Estimated by a model fitted to DFT

Crystal, Symmetry, Case, Functional, Result
baddeleyite-type HfO2, -, F-Li pair (F_{O}–Li_{Hf}), surrogate HSE, E_bind for F_{O}^{•} + Li_{Hf}′′′ → (F_{O}–Li_{Hf})′′ (energy released on pairing) 1.43 eV
HfZrO4, Pc, "C on Hf's site next to W on Hf's site, an ordered alloy", estimated HSE, E_bind for C_{Hf}′′ + W_{Hf}′′ → (C_{Hf}–W_{Hf})′′′′ (energy released on pairing) 0.74 eV
α-Al2O3, -, Cl-Fe pair (Cl_{O}–Fe_{Al}), ML-HSE, E_bind for Cl_{O}^{•} + Fe_{Al}^{×} → (Cl_{O}–Fe_{Al})^{•} (energy released on pairing) 0.38 eV
c-Si, -, P-Cr pair (P_{Si}–Cr_{i}), ML-predicted HSE, E_bind for P_{Si}^{•} + Cr_{i}^{×} → (P_{Si}–Cr_{i})^{•} (energy released on pairing) 0.13 eV
wurtzite GaN, "P6_3mc, no. 186", Ba-Be pair (Ba_{Ga}–Be_{Ga}), ML-HSE, E_bind for neutral defects (energy released on pairing) 1.7 eV
monoclinic Ga2O3, -, Nb-vacancy pair (Nb_{Ga}–V_{O}), estimated HSE, E_bind for Fermi energy at the conduction band edge (energy released on pairing) 0.18 eV
β-Si3N4, -, C-Fe pair (C_{i}–Fe_{i}), ML-HSE, E_bind for neutral defects (energy released on pairing) 1.95 eV
ZnGaInO4, "P2/m, no. 10", "Lu-W pair (Lu_{In}–W_{Ga}), ordered alloy phase", ML-predicted HSE, E_bind for Lu_{In}^{×} + W_{Ga}^{•} → (Lu_{In}–W_{Ga})^{•} (energy released on pairing) 0.07 eV